Estimated by a model fitted to DFT

estimated r2SCAN+rVV10 gives P41212 Ti5Si4(100) on Pnnm InS(010) (remark: this method failed a lab check: work of separation) a W_sep of 2.5 J/m^2.